These calculated values have been blurred a little, so none is exact

Within approximate HSE06, a pair made of La on the Al site and F on the O site in α-aluminum oxide (R-3c, No. 167) (remark: the host may rearrange around F_O–La_Al(+3)) is found to have a (3+/2+) thermodynamic transition level above the valence band edge of 0.16 eV.

A pair made of Sc on the Hf site and S on the O site in monoclinic hafnia (P21/c, No. 14) was studied in approximate HSE06 (remark: the host may rearrange around S_O–Sc_Hf(+7); S_O–Sc_Hf(+7) may not be converged; S_O–Sc_Hf(+5) may not be converged; a level of S_O–Sc_Hf may be missing), where its (7+/5+) thermodynamic transition level above the valence band edge equals 0.61 eV.

A pair made of S on the C site and Be on the Si site in 4H-silicon carbide was studied in approximate HSE06, where its (+/0) thermodynamic transition level above the valence band edge equals -0.04 eV.

A pair made of Sn on the Ga site and F on the N site in wurtzite gallium nitride was studied in approximate HSE06, where its (3+/+) thermodynamic transition level above the valence band edge equals 1.17 eV.